Estimated by a model fitted to DFT

estimated r²SCAN+rVV10 predicts that a film of P63/mmc Be(10-11) on Pm-3m SrMg(110) has a separation work of 1.9 J m-2.

estimated r²SCAN+rVV10 predicts that a film of I4/mmm WSi2(001) on P4/mmm TaRu(111) has a separation work of 4.8 J m-2.

estimated r²SCAN+rVV10 gives a film of Pmmn TaNi3(001) on P63/mmc ZrNi3(10-10) a separation work of 5.4 J m-2.

estimated r²SCAN+rVV10 predicts that Pm-3m ZrIr3(100) on I4/mmm TaNi2(001) has a separation work of 5.3 J m-2.

estimated r²SCAN+rVV10 predicts that Ccce AuSn4(110) on P6/mmm TiB2(10-12) has a separation work of 2.5 J m-2.

estimated r²SCAN+rVV10 gives a film of Pnma Nb2C(100) on I4/mcm Ta2B(101) a separation work of 4.2 J m-2.

estimated r²SCAN+rVV10 gives a film of R-3m MoB2(01-12) on I4/mmm TiGa3(001) a separation work of 3.6 J m-2.

estimated r²SCAN+rVV10 gives P-6m2 MoC(10-10) on R-3m B(11-20) (remark: this method failed a lab check: work of separation) a separation work of 3.8 J m-2.

estimated r²SCAN+rVV10 predicts that Ca(001) on LaOBr(001) (matlockite structure) (remark: this method failed a lab check: a work of adhesion's change between two substrates) has an ideal work of separation (W_sep) of 0.4 J m-2.

estimated r²SCAN+rVV10 gives P63/mmc Ti2GaC(10-10) on Pm-3m MgPd(110) a separation work of 2 J m-2.

estimated r²SCAN+rVV10 gives a film of P63/mmc Cd(0001) on P6/mmm VB2(10-11) a separation work of 1.5 J m-2.

estimated r²SCAN+rVV10 predicts that a film of Im-3m W(111) on Fm-3m K2O(111) (remark: this method failed a lab check: work of separation) has a separation work of 2.2 J m-2.